Machine-learning estimates, not calculations

monoclinic zirconia, tellurium-on-oxygen substitution complexed with an interstitial vanadium atom by ML-HSE (remark: shallow levels aren't counted) -> transition level above valence band (+7/+5) 0.71 eV
wurtzite GaN, Re_Ga-H_i pair by ML-estimated HSE06 (remark: shallow levels aren't counted) -> (+4/+3) level measured from the valence band maximum 0.09 eV